Approximate values: calculated results with some random noise added.

Our approximate r2SCAN estimate of the E$_{seg}$ (from bulk Si) for F as an interstitial at the interface of Ge on Si(110) (0.8×10¹⁴ per cm²) is -0.04 eV.
Checked the approximate r2SCAN E$_{seg}$ (from bulk Ge) for substitutional Be on the Ge site at the GaAs/Ge(110) interface (1.46 × 10¹⁴ atoms per square centimeter) and got -0.17 eV.
Within the approximate HSE06 approximation, the E(solute at interface) − E(solute in bulk GaN) for substitutional Cd on the Al or Ga site at the AlN/GaN(0001) heterointerface (2.85 × 10¹⁴ atoms per square centimeter) takes the value about -0.06 eV.
For Li_i at the Ge/Si(111) heterointerface (1.95 × 10¹⁴ atoms per square centimeter), the E$_{seg}$ (from bulk Ge) expected from approximate r2SCAN is about -0.08 eV.
Modelling substitutional S on the As site at the Al$_{0.25}$Ga$_{0.75}$As/GaAs(001) interface (1.56 × 10¹⁴ atoms per square centimeter) with approximate r2SCAN, one finds that the E(solute at interface) − E(solute in bulk Al$_{0.25}$Ga$_{0.75}$As) is -0.03 eV.
Estimated E$_{seg}$ (from bulk Ge) for Li_i at the Ge/Si(111) heterointerface (1.95 × 10¹⁴ atoms per square centimeter) (approximate r2SCAN): about -0.1 eV.
The approximate HSE06 E(solute at interface) − E(solute in bulk Si$_{0.75}$Ge$_{0.25}$) for Ga in place of Ge or Si at the interface of Si on Si0.75Ge0.25(001) (1.66×10¹⁴ per cm²) (remark: the alloy is an ordered stand-in) is 0.0 eV.
Q: What is the approximate r2SCAN E(solute at interface) − E(solute in bulk Si$_{0.75}$Ge$_{0.25}$) for O as an interstitial at the interface of Si0.75Ge0.25 on Si(001) (1.69×10¹⁴ per cm²) (remark: the alloy is an ordered stand-in; a nearly equal site gives another shift)? A: about 0.05 eV.
Result for Ga substituting for Ge or Si at the Ge/Si(001) heterointerface (0.84 × 10¹⁴ atoms per square centimeter), approximate r2SCAN level, E$_{seg}$ (from bulk Ge): 0.18 eV.
Using approximate HSE06, we find that the E(solute at interface) − E(solute in bulk Al$_{0.25}$Ga$_{0.75}$N) for the Al$_{0.25}$Ga$_{0.75}$N/GaN(0001) heterojunction with an interfacial H interstitial (2.85 × 10¹⁴ atoms per square centimeter) is about 0.0 eV.
We report the approximate r2SCAN E(solute at interface) − E(solute in bulk InP) for substitutional S on the As or P site at the In$_{0.5}$Ga$_{0.5}$As/InP(001) heterointerface (1.43 × 10¹⁴ atoms per square centimeter) as 0.0 eV.
Checked the approximate HSE06 E(solute at interface) − E(solute in bulk Si$_{0.25}$Ge$_{0.75}$) for Te in place of Ge or Si at the interface of Ge on Si0.25Ge0.75(001) (1.59×10¹⁴ per cm²) (remark: the alloy is an ordered stand-in) and got -0.05 eV.
Going by approximate r2SCAN, the E(solute at interface) − E(solute in bulk GaN) for substitutional Si on the Al or Ga site at the AlN/GaN(0001) heterointerface (2.85 × 10¹⁴ atoms per square centimeter) should be about 0.17 eV.
System: the In$_{0.25}$Ga$_{0.75}$N/GaN(0001) heterojunction with an interfacial Cl interstitial (2.85 × 10¹⁴ atoms per square centimeter); functional: approximate r2SCAN; E(solute at interface) − E(solute in bulk In$_{0.25}$Ga$_{0.75}$N): about -0.3 eV.
For the E(solute at interface) − E(solute in bulk Si$_{0.5}$Ge$_{0.5}$) for Te in place of Ge or Si at the interface of Si0.5Ge0.5 on Si(111) (1.95×10¹⁴ per cm²) (remark: the alloy is an ordered stand-in), the approximate HSE06 value is about -0.2 eV.
